formula & symmetry & system & theory & κ_lat (grain size 100 nm) [W/mK] \\
\hline
xenotime O4PYb & - & calculated at 300 K & ML-r2SCAN & 7.1 \\
Cu4F5N & C2/m & calculated at 300 K & ML-r2SCAN & 2.10 \\
GdNdS3 & Pnma & calculated at 300 K & ML-r2SCAN & 1.62 \\
Mg4CdS5 & P3m1 & at 300 K & ML-r2SCAN+rVV10 & 8.4 \\